compound & space group & theory & result \\
\hline
NaY2UO6 & P21/c & ML-DFT (r2SCAN) & hole mass 44 m0 \\
C$_{22}$H$_{27}$Cl$_{2}$PPb & C2 & ML-r²SCAN+rVV10 & hole mass 7 m0 \\
Rb2KScAs2 & Ibam & ML-r²SCAN+rVV10 & hole mass 1.1 m0 \\
Mg$_{8}$GeSi$_{3}$O$_{16}$ & Cm & ML-DFT (r2SCAN) & hole mass 6 m0 \\
UC10O2N2H10Br4 & No. 2 & ML-r²SCAN+rVV10 & hole mass 6 m0 \\
CsNpBr6 & R-3m & ML-r²SCAN+rVV10 & hole mass 4 m0 \\
C$_{12}$H$_{17}$NO$_{3}$Cr & Cmc2$_{1}$ & ML-r²SCAN+rVV10 & hole mass 22 m0 \\
C$_{15}$H$_{14}$N$_{2}$OSe & P-1 & ML-r²SCAN+rVV10 & hole mass 8 m0 \\
RbSr$_{2}$OsO$_{5}$ & Immm & ML-DFT (r2SCAN) & hole mass 8 m0 \\
K$_{2}$CrH$_{5}$ & P4/mmm & ML-DFT (r2SCAN) & hole mass 21 m0 \\
BiMo$_{4}$As$_{3}$S$_{14}$ & C2/c & ML-DFT (r2SCAN) & hole mass 2.7 m0 \\
KSi$_{2}$O$_{3}$N & P6$_{3}$22 & ML-DFT (r2SCAN) & hole mass 2.3 m0 \\
Cs$_{3}$InBrCl$_{5}$ & P3m1 & ML-r²SCAN+rVV10 & hole mass 6 m0 \\
Sn2OS & P21/m & ML-r²SCAN+D4, without spin-orbit coupling, averaged at 300 K, over all directions & average hole effective mass 0.6 m0 \\
Na3Ta5ZnTe3O23 & P1 & ML-DFT (r2SCAN) & hole mass 4 m0 \\
La$_{2}$ZnSnO$_{6}$ & C2/m & ML-r²SCAN+U & hole mass 1.2 m0 \\
GaAlS$_{3}$ & C2/m & ML-r²SCAN+rVV10 & hole mass 1.4 m0 \\
BaZrNpO6 & C2/c & ML-DFT (r2SCAN) & hole mass 27 m0 \\
TlLuW$_{2}$O$_{8}$ & C2/c & ML-DFT (r2SCAN) & hole mass 2.5 m0 \\
C8H5N4NaO4 & P-1 & ML-r²SCAN+rVV10 & hole mass 11 m0 \\
InAlMoO$_{6}$ & P1 & ML-DFT (r2SCAN) & hole mass 3 m0 \\
Ag$_{2}$Al$_{3}$TaS$_{8}$ & R-3m & ML-DFT (r2SCAN) & hole mass 0.7 m0 \\
FrLiCoS2 & I-4m2 & ML-DFT (r2SCAN) & hole mass 3.0 m0 \\
Th$_{2}$Be$_{10}$Zn$_{3}$S$_{18}$ & P6$_{3}$ & ML-r²SCAN+rVV10 & hole mass 1.3 m0 \\
Mg$_{8}$Al$_{3}$Te$_{3}$S$_{8}$ & P3 & ML-DFT (r2SCAN) & hole mass 2.6 m0 \\
B$_{18}$H$_{21}$Pd & R3 & ML-r²SCAN+rVV10 & hole mass 14 m0 \\
C$_{15}$H$_{9}$BrCrO$_{3}$ & P-1 & ML-r²SCAN+rVV10 & hole mass 26 m0 \\
AgRbFeBr4 & P-1 & ML-r²SCAN+U+rVV10 & hole mass 9 m0 \\
Ca$_{3}$Cd$_{12}$Sb$_{2}$Rh$_{2}$S$_{17}$ & R-3 & ML-DFT (r2SCAN) & hole mass 1.6 m0 \\
C$_{10}$H$_{14}$N$_{8}$O$_{2}$ & P-1 & ML-r²SCAN+rVV10 & hole mass 7 m0 \\
Ge$_{3}$O$_{3}$N$_{2}$ & P4/m & ML-DFT (r2SCAN) & hole mass 2.1 m0 \\
Ag$_{5}$BiSb$_{3}$Rh$_{3}$S$_{7}$ & P-1 & ML-DFT (r2SCAN) & hole mass 0.7 m0 \\